Values estimated by a neural network for possibly hypothetical materials (not simulated directly):

When Cr(110) on Si-ended W5Si3(110) (W5Si3 structure) is calculated with ML-r2SCAN+rVV10 (remark: this method failed a lab check), the separation work is 3.98 J/m^2.

When the tetragonal CuGaSe2(101)/rhombohedral Al2O3(0001) heterointerface is calculated with ML-r2SCAN+rVV10 with HSE06 band edges, the VBO (CuGaSe2 − Al2O3) is 2.52 eV.

We ran ML-r2SCAN+rVV10 on La3Hf2ZrNb3O18 (Fmm2) (at 300 K) and found that its lattice thermal conductivity without isotope scattering is 2.13 W m-1 K-1.

We ran ML-r²SCAN on the WSO6 (011) surface (No. 14) and found that its E_vac − E_VBM is 9.04 eV.

When ThSi (No. 63) is calculated with ML-r²SCAN, the heat of formation is -0.70 eV/atom.

We ran ML-r²SCAN on Ir9RuCr2 (No. 123) and found that its Drude plasma frequency is 6.08 eV.

When C8H14O4 (No. 1) is calculated with ML-r²SCAN, the bulk modulus is 12.2 GPa.

When amorphous Ta23.6Al6.3Zr3.3O50.1N16.7 is calculated with ML-r2SCAN+rVV10 (remark: a learned potential made the glass), the Young's modulus of elasticity is 128 GPa.

When the Ti8Fe2O19 (012) surface (No. 2) is calculated with ML-r2SCAN+U, the surface energy σ is 0.96 J/m^2.

When the RuS2 (100) surface (No. 205) is calculated with ML-r²SCAN, the E_vac − E_VBM is 5.12 eV.

We ran ML-r²SCAN on Ta3Si (No. 86) and found that its Drude plasma frequency is 1.74 eV.

We ran ML-r²SCAN on W12Te2Se11S11 (No. 157) and found that its optical dielectric constant calculated with r2SCAN is 11.4.

When the YOF(0001)–Mg(0001) interface is calculated with ML-r2SCAN+rVV10 with HSE06 band edges, the n-type Schottky barrier is 1.80 eV.

When AlCl3 (C2/m) is calculated with ML-r2SCAN and r2SCAN+rVV10, the static εr is 5.02.

When Sn2CuB2O6 (No. 2) (evaluated at temperature T = 300 K) is calculated with ML-r²SCAN, the lattice thermal conductivity without isotope scattering is 1.90 W m-1 K-1.

When Cl substituting for Ba in BaMoO6Se (No. 14) is calculated with ML-r2SCAN with HSE06 band edges (remark: further charges may be stable), the acceptor ionization energy (1-/0) is 2.26 eV.